Machine-learning estimates, not calculations

3C-SiC [F-43m], Zn on Si's site next to interstitial H by ML-estimated HSE06 (remark: shallow levels aren't counted) → (−1/0) thermodynamic transition level above the valence band edge 0.46 eV
α-Al2O3 [R-3c], substitutional Si impurity at the O site neighboring a substitutional Ge impurity at the Al site by ML-estimated HSE06 (remark: shallow levels aren't counted) → (+3/+5) thermodynamic transition level above the valence band edge 1.7 eV
Si2N2O [Cmc2_1], substitutional Te impurity at the N site neighboring a substitutional S impurity at the N site by surrogate HSE06 → complex binding energy (isolated defects minus complex) for neutral pair from neutral constituents 1.95 eV
ferroelectric orthorhombic HfO2, F interstitial neighboring a substitutional Se impurity at the O site by ML-estimated HSE06 → complex binding energy (isolated defects minus complex) for Se_O^{+4} + F_i^{+1} ⇌ (Se_O-F_i)^{+5} 1.99 eV
monoclinic ZrO2, substitutional Cu impurity at the Zr site neighboring a substitutional Be impurity at the Zr site by estimated HSE06 → complex binding energy (isolated defects minus complex) for Be_Zr^{-2} + Cu_Zr^{-2} ⇌ (Be_Zr-Cu_Zr)^{-4} -0.04 eV
rutile TiO2, substitutional C impurity at the O site neighboring a substitutional As impurity at the Ti site by ML-predicted HSE06 (remark: shallow levels aren't counted) → (−1/+3) thermodynamic transition level above the valence band edge 2.64 eV
quartz (SiO2) [P3_221], H interstitial neighboring a substitutional Be impurity at the Si site by ML-predicted HSE06 → complex binding energy (isolated defects minus complex) for Be_Si^{0} + H_i^{+1} ⇌ (Be_Si-H_i)^{+1} 1.31 eV
GeO2 [P3121], Mo migration by the interstitial mechanism, α-quartz, charge +2 by ML-predicted r²SCAN → migration barrier 1.14 eV
diamond cubic Si [Fd-3m], interstitial Ni next to interstitial vanadium (V, which isn't a vacancy) by estimated HSE06 → complex binding energy (isolated defects minus complex) for Fermi energy at the valence band edge 0.19 eV
HfZrO4 [Pc], F interstitial neighboring a substitutional B impurity at the Zr site, an ordered alloy by estimated HSE06 (remark: shallow levels aren't counted) → (−4/−2) thermodynamic transition level above the valence band edge 5.43 eV
wurtzite ZnO [P6_3mc], Mn_i migration, triply positive by ML-r²SCAN → migration barrier 0.96 eV
zinc-blende GaP [F-43m], Ag on Ga's site next to Ag on Ga's site by estimated HSE06 (remark: shallow levels aren't counted) → (−3/−2) thermodynamic transition level above the valence band edge 1.19 eV